- Ca<sub>2</sub>TiGa<sub>3</sub>Si<sub>4</sub> (space group P-4m2): ML-DFT-r2SCAN elastic constant C<sub>11</sub> 112 GPa
- Ba<sub>6</sub>Zn<sub>3</sub>In<sub>3</sub>Ni<sub>6</sub>As<sub>12</sub>P<sub>2</sub> (space group Pmc2<sub>1</sub>): ML-DFT-r2SCAN elastic constant C<sub>11</sub> 117 GPa
- NaSr<sub>3</sub>Zn<sub>4</sub>Si<sub>6</sub>Ag<sub>4</sub> (space group P4/mmm): ML-DFT-r2SCAN elastic constant C<sub>11</sub> 120 GPa
- La<sub>2</sub>ScSn (space group P4/mmm): ML-DFT-r2SCAN elastic constant C<sub>11</sub> 78 GPa
- TiTa<sub>2</sub>Rh (space group P4/mmm): ML-DFT-r2SCAN elastic constant C<sub>11</sub> 292 GPa
- Ga<sub>3</sub>O<sub>4</sub>F (space group Cc): ML-DFT-r2SCAN elastic constant C<sub>11</sub> 312 GPa
- Rb2NaPd3Cl12 (space group P-1): ML-r²SCAN+U elastic constant C<sub>11</sub> 29 GPa
- MgSiMoO<sub>6</sub> (space group P-42m): ML-DFT-r2SCAN elastic constant C<sub>11</sub> 337 GPa
- Pd<sub>2</sub>Zn<sub>3</sub>In<sub>3</sub> (space group P4/ncc): ML-DFT-r2SCAN elastic constant C<sub>11</sub> 143 GPa
- Sc<sub>2</sub>Th<sub>2</sub>C<sub>3</sub> (space group C2/m): ML-DFT-r2SCAN elastic constant C<sub>11</sub> 201 GPa
- LiCoAl<sub>2</sub> (space group Fm-3m): ML-DFT-r2SCAN elastic constant C<sub>11</sub> 161 GPa
- MnHf<sub>2</sub>B<sub>4</sub> (space group Immm): ML-DFT-r2SCAN elastic constant C<sub>11</sub> 495 GPa
- Sc<sub>4</sub>Rh<sub>3</sub>Se (space group Pm-3m): ML-r²SCAN+rVV10 elastic constant C<sub>11</sub> 184 GPa
- Mo<sub>5</sub>HgB<sub>4</sub> (space group Pmmm): ML-DFT-r2SCAN elastic constant C<sub>11</sub> 455 GPa
- CaTiPt<sub>2</sub>Al (space group I-4m2): ML-DFT-r2SCAN elastic constant C<sub>11</sub> 151 GPa
- Sc2In4Pt3Au17 (space group P4/mmm): ML-DFT-r2SCAN elastic constant C<sub>11</sub> 176 GPa
- Mg<sub>3</sub>BeBi (space group P2<sub>1</sub>/m): ML-DFT-r2SCAN elastic constant C<sub>11</sub> 68 GPa
- Y<sub>2</sub>LaSb<sub>4</sub> (space group P-4m2): ML-r²SCAN+rVV10 elastic constant C<sub>11</sub> 117 GPa
- Na<sub>2</sub>Se (space group Fm-3m): ML-DFT-r2SCAN elastic constant C<sub>11</sub> 55 GPa
- Sc<sub>4</sub>PSeS<sub>2</sub> (space group P3): ML-DFT-r2SCAN elastic constant C<sub>11</sub> 174 GPa
- Ba<sub>2</sub>SrCuO<sub>6</sub> (space group Fm-3m): ML-r²SCAN+U elastic constant C<sub>11</sub> 169 GPa
- Ta<sub>7</sub>V<sub>7</sub>WPoO<sub>40</sub> (space group Cm): ML-r²SCAN+U elastic constant C<sub>11</sub> 138 GPa
- In<sub>2</sub>Te<sub>2</sub>S (space group R3m): ML-r²SCAN+rVV10 elastic constant C<sub>11</sub> 53 GPa
- BiCr<sub>2</sub>RuO<sub>8</sub> (space group Cmmm): ML-r²SCAN+U elastic constant C<sub>11</sub> 465 GPa